These calculated values have been blurred a little, so none is exact

## monoclinic gallium oxide, titanium–sulfur defect pair (TiGa–SO)
approximate hybrid DFT (HSE06) results
binding energy (positive if they attract) (S_O(0) + Ti_Ga(+1) → S_O–Ti_Ga(+1)): -0.68 eV

## zircon-type hafnium silicate (space group I41/amd), lanthanum diffusing interstitially, q=+3
approximate DFT (r2SCAN) results
migration barrier (along [0 0 1]): 2.1 eV